Calculated results with some random noise added

When substitutional Si on the Hf site adjacent to In substituting for Hf in monoclinic HfO2 (space group P21/c) is calculated with approximate HSE06, the binding energy (positive if they attract) (between neutral defects) is 1.03 eV.
We ran approximate HSE06 on interstitial hydrogen beside substitutional carbon on the nitrogen sublattice in orthorhombic Si2N2O and found that its binding energy (positive if they attract) (Fermi level at mid-gap) is 2.44 eV.
We ran approximate HSE06 on the first-neighbour pair formed by the Mg-on-Ti substitution and a vacancy left by a missing O atom in tetragonal SrTiO3 (space group I4/mcm) (remark: sensitive to the host's soft mode; the perfect host can distort, which the reference lacks) and found that its binding energy (positive if they attract) (Fermi level at mid-gap) is 0.12 eV.
When the Si-on-Y substitution next to Zr substituting for Y in bixbyite Y2O3 is calculated with approximate HSE06, the binding energy for all-neutral constituents is 1.49 eV.
We ran approximate HSE06 on the H_i defect as a nearest neighbour of the N-on-O substitution in bixbyite Sc2O3 (remark: N_O–H_i(+5) may not be converged) and found that its binding energy (positive if they attract) (Fermi level at the host's own trapped hole's level) is -1.04 eV.
We ran approximate HSE06 on the nearest-neighbour configuration of the Ge-on-Si substitution and one O atom in an interstitial position in 4H-SiC and found that its energy released by the reaction Ge_Si(0) + O_i(0) → Ge_Si–O_i(0) is -0.12 eV.
When Cu on Ga's site next to Si on As's site in zinc-blende GaAs is calculated with approximate HSE06 (remark: Cu_Ga–Si_As can rearrange into a lower defect), the energy lowering upon pairing, Cu_Ga(-1) + Si_As(-1) → Cu_Ga–Si_As(-2) is 0.05 eV.
We ran approximate HSE06 on substitutional F on the O site and a single F atom replacing O on neighbouring sites in quartz-type GeO2 and found that its fixed-charge binding energy for F_O(-1) + F_O(+1) → F_O–F_O(0) is 1.95 eV.
We ran approximate HSE06 on a complex of As substituting for N and Li in place of one Ga atom in wurtzite GaN (space group P63mc) (remark: As_N–Li_Ga can rearrange into a lower defect) and found that its binding energy of the neutral pair is 1.33 eV.
When an empty N lattice site in the first coordination shell of the O-on-N substitution in wurtzite AlN is calculated with approximate HSE06, the pair binding energy for a Fermi level at the conduction band's bottom is 1.25 eV.
When In substituting for Si paired with a Fe interstitial in silicon is calculated with approximate HSE06, the association energy for In_Si(0) + Fe_i(+1) → In_Si–Fe_i(+1) is 0.74 eV.
When a complex of a F atom occupying an O site and Mg replacing a Si atom in α-quartz SiO2 is calculated with approximate HSE06 (remark: the host may rearrange around F_O–Mg_Si(+2); the host may rearrange around Mg_Si(+1); a lower state of Mg_Si(+1) may be missing), the binding energy of the complex formed via F_O(+1) + Mg_Si(+1) → F_O–Mg_Si(+2) is 1.73 eV.